Machine-learning estimates, not calculations

Q: What does ML-predicted HSE06 give for Li_Hf-F_i in HfO2 (space group Pca21) (remark: shallow levels aren't counted)?
A: The transition level above valence band (-2/-4) is 2.33 eV.

Task: estimate the estimated HSE06 result for Li_i-N_i in Si (remark: shallow levels aren't counted).
Answer: transition level above valence band (+1/0) 0.17 eV